Estimates from a network trained on simulations for possibly hypothetical materials

[ML-DFT-HSE06] monoclinic TcSc3O8 (space group C2, #5): predicted electronic band gap = 2.1 eV
[ML-DFT-HSE06] hexagonal MnSr3N3 (space group P63/m, #176): predicted electronic band gap = 0.1 eV
[ML-DFT-HSE06] orthorhombic BiNaTeSe (space group Fdd2, #43): predicted electronic band gap = 1.2 eV
[ML-DFT-HSE06] triclinic Cu4Mn3Hf3Li2S12 (space group P-1, #2): predicted electronic band gap = 1.6 eV
[ML-DFT-HSE06] CsZn2Mo2F11 (space group P4/m): predicted electronic band gap = 3.9 eV
[ML-DFT-HSE06] triclinic MoNiMn3Gd3P3O6 (space group P-1, #2): predicted electronic band gap = 0.2 eV
[ML-DFT-HSE06] orthorhombic Pu2NiCaN4 (space group Cmcm, #63): predicted electronic band gap = 0.1 eV
[ML-DFT-HSE06] trigonal RhLiRb2H6 (space group P-3m1, #164): predicted electronic band gap = 4.6 eV
[ML-DFT-HSE06] ScZn3CuAs2Au2 (space group P21/m): predicted electronic band gap = 0.0 eV
[ML-DFT-HSE06] monoclinic C5H5MnN2S2 (space group P21/c, #14): predicted electronic band gap = 2.7 eV
[ML-DFT-HSE06] trigonal Y7Tl5P7Pd26 (space group P-3m1, #164): predicted electronic band gap = 0.0 eV
[ML-DFT-HSE06] rhombohedral Mg3Sr2S5 (space group R-3m, #166): predicted electronic band gap = 3.5 eV
[ML-HSE06+D3] Cu2MgSiSe4 (space group Pmn21): predicted electronic band gap = 2.2 eV
[ML-G0W0 with spin-orbit coupling] tetragonal Hg2AgBS4 (space group I-42m, #121): predicted electronic band gap = 1.3 eV
[ML-DFT-HSE06] monoclinic Mo2Br3 (space group C2/m, #12): predicted electronic band gap = 1.9 eV
[ML-DFT-HSE06] tetragonal La2Ba3O7 (space group I4/mmm, #139): predicted electronic band gap = 0.0 eV
[ML-DFT-HSE06] monoclinic Sn2Al2ScLiNa6O12 (space group C2/m, #12): predicted electronic band gap = 5.4 eV
[ML-DD-r2SCANH with spin-orbit coupling] triclinic Bi4BaO8 (space group P-1, #2): predicted electronic band gap = 2.6 eV
[ML-DFT-HSE06] monoclinic Al11Ti3Np2N8O8 (space group P2/c, #13): predicted electronic band gap = 0.1 eV
[ML-DFT-HSE06] YNbVSbO8 (space group P4/mmm): predicted electronic band gap = 2.0 eV
[ML-DFT-HSE06] MnBe2As2 (space group P3m1): predicted electronic band gap = 0.6 eV
[ML-DFT-HSE06] KNiPdP6 (space group C2): predicted electronic band gap = 0.1 eV
[ML-DFT-HSE06] monoclinic V11HfO30 (space group Pm, #6): predicted electronic band gap = 1.3 eV
[ML-DFT-HSE06] hexagonal YCO3F (space group P-62m, #189): predicted electronic band gap = 6.9 eV